In place of calculations or measurements, all entries below give a machine-learned model's estimate of what the named method would yield. Some random noise has been added.

This section concerns the 1NN complex of the Fe_Ga substitutional defect with an interstitial Mo atom in wurtzite GaN, whose neutral-pair binding energy (positive when the pair is more stable than its separate neutral parts) in surrogate HSE06 is about 3.25 eV.
Density functional theory with surrogate HSE06 puts the pair binding energy (energy of the isolated neutral defects minus that of the neutral pair) for the As-on-O substitution adjacent to interstitial Mo in LaAlO3 (R-3c) at 4.77 eV.
Method: surrogate HSE06; property: neutral-state binding energy; structure: a defect pair in MoS2 (P63/mmc) with a single Cl atom replacing S next to Bi on the S sublattice; value: about 1.4 eV.
This section concerns the Zr interstitial trapped at a vacancy left by a missing As atom in InGaAs2 (P-4m2), whose pair stabilization energy (energy saved by combining two neutral defects into a neutral complex) in surrogate HSE06 is 2.3 eV.
For a complex of a single Sb atom replacing N and substitutional Co on the B site at nearest-neighbour separation in bulk hexagonal BN, the surrogate HSE06 pairing energy (isolated neutral defects minus neutral pair, positive if bound) is about 3.2 eV.
For reference, the surrogate HSE06 neutral binding energy (referenced to the two isolated neutral defects, positive if pairing is favoured) for a complex of a vacant In site and Ru occupying one Ga site at nearest-neighbour separation in InGaAs2 is 0.47 eV.
Result for substitutional Re on the Zr site directly beside one Sr atom in place of a host Hf atom in HfZrO4 (remark: all defects neutral), surrogate HSE06 level, pair binding energy: 2.11 eV.
